formula; theory; remark; estimated Eg (Tauc) [eV]
amorphous B2O3/SiO2-doped HfO2 (11.1 mol% B2O3 and 5.6 mol% SiO2); ML-r2SCAN with HSE06's shift; "a learned potential made the glass; this method failed a lab check"; 5.6
amorphous Sb18Se63Si19; ML-r2SCAN with HSE06's shift; "a learned potential made the glass; this method failed a lab check"; 1.9
amorphous Ta2O5-K2O (37 mol% K2O, balance Ta2O5); ML-r2SCAN with HSE06's shift; "a learned potential made the glass; this method failed a lab check"; 4.8
amorphous BaO-La2O3-Y2O3 (23.4 mol% La2O3 and 18.4 mol% Y2O3, balance BaO); ML-r2SCAN with HSE06's shift; "a learned potential made the glass; this method failed a lab check"; 4.4
amorphous La2O3-Ta2O5-ZrO2-TiO2 (24.2 mol% ZrO2, 16.1 mol% Ta2O5 and 14.5 mol% TiO2, balance La2O3); ML-r2SCAN with HSE06's shift; "a learned potential made the glass; this method failed a lab check"; 4.9
amorphous La40Y35Al25 oxide; ML-r2SCAN with HSE06's shift; "a learned potential made the glass; this method failed a lab check"; 5.4
amorphous Sr51Au49 oxide; ML-r2SCAN with HSE06's shift; "a learned potential made the glass; this method failed a lab check"; 3.3
amorphous Si0.86La0.1Ti0.04O1.95; ML-r2SCAN with HSE06's shift; "a learned potential made the glass; this method failed a lab check"; 5.3
amorphous Hf0.8Si0.16Zr0.04OxNy (N/(N+O) = 0.42); ML-r2SCAN with HSE06's shift; "a learned potential made the glass; this method failed a lab check"; 3.5
amorphous Ti43Sn5Se52; ML-r2SCAN with HSE06's shift; "a learned potential made the glass; this method failed a lab check"; 2.0
amorphous B2O3-WO3-TiO2 (26.6 mol% B2O3 and 26.6 mol% TiO2, balance WO3); ML-r2SCAN with HSE06's shift; "a learned potential made the glass; this method failed a lab check"; 4.2
amorphous Si0.52Ba0.26B0.22OxNy (N/(N+O) = 0.21); ML-r2SCAN with HSE06's shift; "a learned potential made the glass; this method failed a lab check"; 5.3
amorphous As16Ge41Se43; ML-r2SCAN with HSE06's shift; "a learned potential made the glass; this method failed a lab check"; 0.9
amorphous W0.82La0.18O2.73; ML-r2SCAN with HSE06's shift; "a learned potential made the glass; this method failed a lab check"; 4.2
amorphous Si72P14La14 oxide; ML-r2SCAN with HSE06's shift; "a learned potential made the glass; this method failed a lab check"; 6.8
amorphous B0.51Ga0.49O1.5; ML-r2SCAN with HSE06's shift; "a learned potential made the glass; this method failed a lab check"; 4.9
amorphous Ge38Se52Si10; ML-r2SCAN with HSE06's shift; "a learned potential made the glass; this method failed a lab check"; 1.1
amorphous Si52Al36Nb12 oxynitride with 41% N; ML-r2SCAN with HSE06's shift; "a learned potential made the glass; this method failed a lab check"; 3.7
amorphous Hf0.6Ge0.4OxNy (N/(N+O) = 0.33); ML-r2SCAN with HSE06's shift; "a learned potential made the glass; this method failed a lab check"; 3.7
amorphous As18Ge51Te31; ML-r2SCAN with HSE06's shift; "a learned potential made the glass; this method failed a lab check"; 0.4
amorphous Bi2O3-GeO2 (45 mol% GeO2, balance Bi2O3); ML-r2SCAN with HSE06's shift; "a learned potential made the glass; this method failed a lab check"; 3.5
amorphous Hf0.56La0.44OxNy (N/(N+O) = 0.3); ML-r2SCAN with HSE06's shift; "a learned potential made the glass; this method failed a lab check"; 3.5
amorphous Si0.57Ca0.26B0.17OxNy (N/(N+O) = 0.59); ML-r2SCAN with HSE06's shift; "a learned potential made the glass; this method failed a lab check"; 4.9
amorphous Al2O3-SiO2-HfO2 (39.9 mol% Al2O3 and 16.8 mol% HfO2, balance SiO2); ML-r2SCAN with HSE06's shift; "a learned potential made the glass; this method failed a lab check"; 6.2